ML estimates for possibly hypothetical materials (not first-principles results)

| Compound | Symmetry | System | Functional | γ_surf [J/m²] |
|---|---|---|---|---|
| CdPtO2(OH)2 | C2/c | (100) surface | ML-r²SCAN+rVV10 | 0.66 |